Machine-learning estimates for possibly hypothetical materials (not calculations):

When amorphous N47Zr48B5 is calculated with ML-r2SCAN (remark: a learned potential made the glass), the mass density (ρ) is 6.08 g/cm3.
When Al25.8Sr14.6La2.6O57.1 glass is calculated with ML-r2SCAN+rVV10 (remark: a learned potential made the glass), the mass density (ρ) is 3.78 g/cm3.
We ran ML-r2SCAN+rVV10 on Hf18.8In17.4O63.8 glass (remark: a learned potential made the glass) and found that its mass density (ρ) is 8.26 g/cm3.
When amorphous Ga14Ge10S61Te15 is calculated with ML-r2SCAN+rVV10 (remark: a learned potential made the glass), the mass density (ρ) is 3.40 g/cm3.